Estimated by a model fitted to DFT

w-AlN, defect pair of Al-site Zn and Be in an interstitial position
functional: ML-predicted DFT-HSE06
binding energy Eb (positive means attraction) for neutral defects: 3.37 eV

alpha-Al2O3 [R-3c, No. 167], defect pair of an Al monovacancy and Na in an interstitial position
functional: ML-DFT-HSE06
binding energy Eb (positive means attraction) for neutral defects: 8.74 eV

HfZrO4 [Pc], Cd on Hf's site next to interstitial H, an ordered alloy
functional: surrogate DFT-HSE06
binding energy Eb (positive means attraction) for Cd_Hf^{2-} + H_i^{1+} → (Cd_Hf-H_i)^{1-}: 0.77 eV

cubic BN, defect pair of B-site Ta and B-site Y
functional: estimated DFT-HSE06
binding energy Eb (positive means attraction) for Ta_B^{2+} + Y_B^{0} → (Ta_B-Y_B)^{2+}: 0.52 eV

baddeleyite-type HfO2, defect pair of Hf-site B and an O self-interstitial
functional: estimated DFT-HSE06
binding energy Eb (positive means attraction) for B_Hf^{0} + O_i^{0} → (B_Hf-O_i)^{0}: 1.45 eV

α-quartz SiO2 [P3221, No. 154], defect pair of Si-site B and O-site P
functional: ML-estimated DFT-HSE06
binding energy Eb (positive means attraction) for B_Si^{0} + P_O^{2+} → (B_Si-P_O)^{2+}: 4.7 eV

baddeleyite (ZrO2), defect pair of Zr-site Ti and C in an interstitial position
functional: ML-predicted DFT-HSE06
binding energy Eb (positive means attraction) for neutral defects: 0.88 eV

cubic ZnTe, defect pair of Zn-site Mg and a Te monovacancy
functional: ML-DFT-HSE06
binding energy Eb (positive means attraction) for Fermi energy at the conduction band edge: 0.35 eV

beta-Ga2O3 [C2/m, No. 12], defect pair of Ga-site Ge and Ga-site W
functional: ML-estimated DFT-HSE06
binding energy Eb (positive means attraction) for neutral defects: -0.05 eV

wurtzite ZnO, defect pair of Zn-site Ge and a Zn self-interstitial
functional: ML-DFT-HSE06
binding energy Eb (positive means attraction) for Ge_Zn^{2+} + Zn_i^{2+} → (Ge_Zn-Zn_i)^{4+}: -1.79 eV

wurtzite GaN, defect pair of N-site S and Ga-site Ti
functional: estimated DFT-HSE06
binding energy Eb (positive means attraction) for S_N^{1+} + Ti_Ga^{1+} → (S_N-Ti_Ga)^{2+}: -0.55 eV

4H-SiC [P63mc, No. 186], defect pair of Si-site P and C-site Zn
functional: ML-predicted DFT-HSE06
binding energy Eb (positive means attraction) for P_Si^{1+} + Zn_C^{1-} → (P_Si-Zn_C)^{0}: 1.5 eV

rutile TiO2 [P42/mnm, No. 136], defect pair of Ti-site Ca and O-site Cl
functional: estimated DFT-HSE06
binding energy Eb (positive means attraction) for neutral defects: 3 eV

tetragonal GeO2, defect pair of Ge-site Sb and O-site Se
functional: ML-predicted DFT-HSE06
binding energy Eb (positive means attraction) for Sb_Ge^{1+} + Se_O^{1+} → (Sb_Ge-Se_O)^{2+}: -0.49 eV